Task: estimate the ML-r2SCAN result for S4 Ti1 Tl2 (Pbca).
Answer: shear modulus 9.2 GPa

Task: estimate the ML-r2SCAN+rVV10 result for C$_{17}$H$_{14}$ClIO$_{2}$S (P-1).
Answer: hole mass 8.6 m_e